{"compound": "intermetallic IrGa", "space_group": "P63/mmc", "method": "ML-PBEsol with spin–orbit coupling", "ρ(300 K) [micro-ohm cm]": 13}
{"compound": "intermetallic CaCu5", "space_group": "F-43m", "method": "ML-r2SCAN", "ρ(300 K) [micro-ohm cm]": 10}
{"compound": "intermetallic TbCoSn", "space_group": "P-62m", "method": "ML-r2SCAN", "ρ(300 K) [micro-ohm cm]": 97}
{"compound": "intermetallic MnPd3Al", "space_group": "Cmcm", "method": "ML-PBEsol with spin–orbit coupling", "ρ(300 K) [micro-ohm cm]": 13}
{"compound": "Al2P5Au4C5", "space_group": "Aem2", "method": "ML-r2SCAN", "ρ(300 K) [micro-ohm cm]": 29}
{"compound": "strontium calcium palladium nitride SrCa2PdN", "space_group": "P4/mmm", "method": "ML-PBEsol", "ρ(300 K) [micro-ohm cm]": 23}
{"compound": "scandium tin antimonide Sc11Sn2Sb4", "space_group": "Pnma", "method": "ML-PBEsol", "ρ(300 K) [micro-ohm cm]": 149}
{"compound": "titanium niobium nitride TiNb2N2", "space_group": "C2/c", "method": "ML-r2SCAN", "ρ(300 K) [micro-ohm cm]": 50}
{"compound": "intermetallic BaSn", "space_group": "Cmcm", "method": "ML-PBEsol with spin–orbit coupling", "ρ(300 K) [micro-ohm cm]": 64}
{"compound": "lithium yttrium scandium sulfide LiY3Sc3S8", "space_group": "C2/m", "method": "ML-PBEsol", "ρ(300 K) [micro-ohm cm]": 26}
{"compound": "ScAg9Ge9", "space_group": "P-6m2", "method": "ML-r2SCAN", "ρ(300 K) [micro-ohm cm]": 37}
{"compound": "Mn2Te3Cl", "space_group": "P222", "method": "ML-PBEsol with spin–orbit coupling", "ρ(300 K) [micro-ohm cm]": 102}
{"compound": "cobalt germanide Co7Ge", "space_group": "Im-3m", "method": "ML-PBEsol", "ρ(300 K) [micro-ohm cm]": 11}
{"compound": "indium selenide In3Se4", "space_group": "R-3m", "method": "ML-PBEsol", "ρ(300 K) [micro-ohm cm]": 63}
{"compound": "Zr8Sb4PAuC2", "space_group": "Fmmm", "method": "ML-r2SCAN", "ρ(300 K) [micro-ohm cm]": 76}
{"compound": "intermetallic Ni4PdPt", "space_group": "F-43m", "method": "ML-PBEsol with spin–orbit coupling", "ρ(300 K) [micro-ohm cm]": 5}
{"compound": "chromium palladium arsenide CrPd2As4", "space_group": "C2/m", "method": "ML-PBEsol", "ρ(300 K) [micro-ohm cm]": 51}
{"compound": "tantalum chromium rhenium boride Ta2CrReB3", "space_group": "P-1", "method": "ML-r2SCAN", "ρ(300 K) [micro-ohm cm]": 42}
{"compound": "PdNiIn4Sc4Y4", "space_group": "P1", "method": "ML-r2SCAN", "ρ(300 K) [micro-ohm cm]": 116}
{"compound": "intermetallic NiBe3", "space_group": "Pmma", "method": "ML-r2SCAN", "ρ(300 K) [micro-ohm cm]": 10}
{"compound": "silver telluride AgTe2", "space_group": "Pa-3", "method": "ML-r2SCAN", "ρ(300 K) [micro-ohm cm]": 73}
{"compound": "Zn3Hf6Si2C7", "space_group": "Pm", "method": "ML-PBEsol", "ρ(300 K) [micro-ohm cm]": 24}
{"compound": "CaCBi", "space_group": "F-43m", "method": "ML-r2SCAN", "ρ(300 K) [micro-ohm cm]": 31}
{"compound": "iridium germanide Ir3Ge7", "space_group": "Im-3m", "method": "ML-r2SCAN", "ρ(300 K) [micro-ohm cm]": 55}
{"compound": "ScZnNiGeBRu5", "space_group": "P4/mbm", "method": "ML-r2SCAN", "ρ(300 K) [micro-ohm cm]": 36}
{"compound": "intermetallic Y12Pd6In", "space_group": "Im-3", "method": "ML-r2SCAN", "ρ(300 K) [micro-ohm cm]": 185}
{"compound": "intermetallic HfZn2", "space_group": "I4/mmm", "method": "ML-r2SCAN", "ρ(300 K) [micro-ohm cm]": 19}
{"compound": "B3AuS", "space_group": "Cmcm", "method": "ML-r2SCAN", "ρ(300 K) [micro-ohm cm]": 30}
{"compound": "VY2PS2", "space_group": "R3m", "method": "ML-PBEsol with spin–orbit coupling", "ρ(300 K) [micro-ohm cm]": 79}
{"compound": "intermetallic YWFe11", "space_group": "Imm2", "method": "ML-r2SCAN", "ρ(300 K) [micro-ohm cm]": 50}
{"compound": "Ho6As5Te", "space_group": "C2/m", "method": "ML-r2SCAN", "ρ(300 K) [micro-ohm cm]": 19}
{"compound": "Ta5Al", "space_group": "Cmmm", "method": "ML-r2SCAN", "ρ(300 K) [micro-ohm cm]": 46}